Machine-learning estimates, not calculations

We ran ML-HSE on Zn on La's site next to interstitial H in hexagonal La2O3 (P-3m1) and found that its complex binding energy (Zn_La′ + H_i′ → (Zn_La-H_i)′′, > 0 is attractive) is 0.31 eV.
When S_O–V_O in rutile stannic oxide is calculated with ML-estimated HSE, the complex binding energy (S_O^× + V_O^× → (S_O-V_O)^×, > 0 is attractive) is 0.32 eV.
When As_Ge–Li_i in diamond-cubic germanium is calculated with ML-predicted HSE, the complex binding energy (As_Ge^• + Li_i^• → (As_Ge-Li_i)^••, > 0 is attractive) is -0.33 eV.
When Ag_Si–Be_i in silicon-I is calculated with surrogate HSE, the complex binding energy (Ag_Si^× + Be_i^× → (Ag_Si-Be_i)^×, > 0 is attractive) is 1.58 eV.
When Sn_Sr–V_Ti in tetragonal STO is calculated with ML-predicted HSE, the complex binding energy (Fermi level at the host's own trapped hole's level, > 0 is attractive) is 0.36 eV.
We ran surrogate HSE on Ga_N–V_O in sinoite (disilicon dinitride oxide) and found that its complex binding energy (Ga_N^• + V_O^•• → (Ga_N-V_O)^•••, > 0 is attractive) is -0.08 eV.
When Sc_Hf–Ta_Hf in baddeleyite-type hafnia is calculated with surrogate HSE, the complex binding energy (Sc_Hf′ + Ta_Hf^• → (Sc_Hf-Ta_Hf)^×, > 0 is attractive) is 0.29 eV.
When Fe_In–H_i in bixbyite indium(III) oxide (Ia-3) is calculated with ML-estimated HSE, the complex binding energy (Fe_In^• + H_i^• → (Fe_In-H_i)^••, > 0 is attractive) is -0.18 eV.
When Be_i–Ni_i in zinc-blende SiGe (ordered arrangement of the alloy atoms) is calculated with estimated HSE, the complex binding energy (Fermi energy at the valence band edge, > 0 is attractive) is 0.1 eV.
When Sc_Ca–Co_i in cubic calcium fluoride is calculated with estimated HSE, the complex binding energy (Sc_Ca^× + Co_i′ → (Sc_Ca-Co_i)′, > 0 is attractive) is 0.74 eV.
We ran surrogate HSE on Sc_Hf–O_i in HZO (HfZrO4) (Pc) (ordered arrangement of the alloy atoms) and found that its complex binding energy (Fermi energy at mid-gap, > 0 is attractive) is -0.04 eV.
We ran ML-estimated HSE on V_O–Li_i in α-quartz silicon dioxide (P3_221) and found that its complex binding energy (neutral defects, > 0 is attractive) is 1.42 eV.
We ran ML-predicted HSE on Be_Cd–P_Te in zinc-blende cadmium telluride (F-43m) and found that its complex binding energy (Be_Cd^× + P_Te^• → (Be_Cd-P_Te)^•, > 0 is attractive) is 0.11 eV.
When Nb_In–V_As in CuAu-type InGaAs2 (ordered arrangement of the alloy atoms) is calculated with estimated HSE, the complex binding energy (Nb_In^× + V_As^• → (Nb_In-V_As)^•, > 0 is attractive) is 0.33 eV.
When Nb_Al–Sc_Al in wurtzite aluminum nitride (P6_3mc) is calculated with surrogate HSE, the complex binding energy (Nb_Al′ + Sc_Al^× → (Nb_Al-Sc_Al)′, > 0 is attractive) is 0.49 eV.
When Fe_Ga–Li_i in zinc-blende gallium(III) phosphide (F-43m) is calculated with estimated HSE, the complex binding energy (neutral defects, > 0 is attractive) is 1.99 eV.
When Cl on C's site next to K on Si's site in 4H-SiC (P63mc) is calculated with ML-HSE, the complex binding energy (neutral defects, > 0 is attractive) is 6.18 eV.
When Al_W–Fe_i in 2H-tungsten diselenide is calculated with surrogate HSE, the complex binding energy (Al_W′ + Fe_i^•• → (Al_W-Fe_i)^•, > 0 is attractive) is 1.38 eV.
We ran ML-estimated HSE on Sr_B–V_B in c-boron arsenide and found that its complex binding energy (neutral defects, > 0 is attractive) is 2.02 eV.
When Cd on Mg's site next to Li on Mg's site in MgO (Fm-3m) is calculated with estimated HSE, the complex binding energy (Cd_Mg^• + Li_Mg^× → (Cd_Mg-Li_Mg)^•, > 0 is attractive) is 0.6 eV.
When Mo_Ga–N_i in hexagonal gallium(III) nitride is calculated with ML-HSE, the complex binding energy (Mo_Ga^• + N_i^× → (Mo_Ga-N_i)^•, > 0 is attractive) is 1.61 eV.
When Sc_Ga–Si_Ga in zinc-blende gallium(III) arsenide (F-43m) is calculated with estimated HSE, the complex binding energy (Sc_Ga^× + Si_Ga^• → (Sc_Ga-Si_Ga)^•, > 0 is attractive) is 0.03 eV.
We ran estimated HSE on Li on Ge's site next to interstitial Na in rutile GeO2 (P42/mnm) and found that its complex binding energy (Li_Ge′ + Na_i^• → (Li_Ge-Na_i)^×, > 0 is attractive) is 1.2 eV.
When Ta on Si's site next to interstitial Cu in HfSiO4 (I41/amd) is calculated with ML-predicted HSE, the complex binding energy (Ta_Si^• + Cu_i^••• → (Ta_Si-Cu_i)^••••, > 0 is attractive) is -0.9 eV.
We ran ML-predicted HSE on F_S–Nb_Mo in 2H-molybdenum disulphide (P6_3/mmc) and found that its complex binding energy (F_S^× + Nb_Mo′ → (F_S-Nb_Mo)′, > 0 is attractive) is 0.27 eV.
We ran ML-estimated HSE on Ba_Zn–Sr_Zn in wurtzite zinc(II) oxide (P6_3mc) and found that its complex binding energy (Ba_Zn^× + Sr_Zn^× → (Ba_Zn-Sr_Zn)^×, > 0 is attractive) is 0.02 eV.
When Be_La–Zr_Al in rhombohedral perovskite LAO is calculated with ML-estimated HSE, the complex binding energy (Be_La′ + Zr_Al^• → (Be_La-Zr_Al)^×, > 0 is attractive) is 0.61 eV.
When Zn_Ga–Ni_i in β-gallium(III) oxide is calculated with ML-estimated HSE, the complex binding energy (Zn_Ga′ + Ni_i^•• → (Zn_Ga-Ni_i)^•, > 0 is attractive) is 1.3 eV.
We ran ML-estimated HSE on La_Si–Na_Zr in zircon (ZrSiO4) and found that its complex binding energy (La_Si′ + Na_Zr′′′ → (La_Si-Na_Zr)′′′′, > 0 is attractive) is -0.66 eV.
When Al on Sc's site next to Se on O's site in cubic Sc2O3 (Ia-3) is calculated with ML-estimated HSE, the complex binding energy (Al_Sc^× + Se_O^•••• → (Al_Sc-Se_O)^••••, > 0 is attractive) is 1.62 eV.
We ran ML-HSE on F on O's site next to Mo on Y's site in cubic Y2O3 (Ia-3) and found that its complex binding energy (F_O′ + Mo_Y′ → (F_O-Mo_Y)′′, > 0 is attractive) is 0.77 eV.
When Ga on S's site next to Sr on W's site in 2H-WS2 (P63/mmc) is calculated with ML-estimated HSE, the complex binding energy (neutral defects, > 0 is attractive) is 1.42 eV.